| crystal | method | interface energy [J/m²] |
|---|---|---|
| 4H-SiC(0001) with a V₃Si overlayer | ML-r2SCAN meta-GGA | 2.05 |
| F-terminated diamond(110) with a TaC overlayer | ML-r2SCAN meta-GGA | -2.56 |
| F-terminated diamond(111) with a Nb₄N₅ overlayer | ML-r2SCAN meta-GGA | -4.01 |
| GaN(101̄0) with a NbB overlayer | ML-r2SCAN meta-GGA | 2.02 |